formula; space group; case; method; remark; result
melt-quenched amorphous Y14.2Si13.8Al9.3O62.8; -; -; ML-r2SCAN with HSE06's shift; "a learned potential made the glass; this method failed a lab check"; refractive index at a wavelength of 633 nm 1.733
Os5Ru2Tc2W2; P63mc, no. 186; neutral missing W atom; ML-r²SCAN; -; total magnetic moment change ΔM upon vacancy formation 0.003 μ_B